Surrogate-model predictions

[estimated DFT-HSE06] β-Ga2O3 (C2/m), As on Ga's site next to Zr on Ga's site: E_bind (positive = bound) for (As_Ga–Zr_Ga)^• formed from As_Ga^× + Zr_Ga^• = 0.21 eV
[ML-estimated DFT-HSE06] tetragonal SrTiO3 (I4/mcm), vacancy of Ti next to interstitial Cr: E_bind (positive = bound) for EF = Ev + Eg/2 = 2.2 eV
[surrogate DFT-HSE06] zinc-blende ZnS (F-43m), Ag on Zn's site next to Be on Zn's site: E_bind (positive = bound) for n-type limit, EF = Ec = 0.15 eV
[surrogate DFT-HSE06] monoclinic hafnium dioxide (P2_1/c), Zr at the Hf position adjacent to Cd at the Hf position (Zr_Hf–Cd_Hf): E_bind (positive = bound) for (Cd_Hf–Zr_Hf)′′ formed from Cd_Hf′′ + Zr_Hf^× = 0.07 eV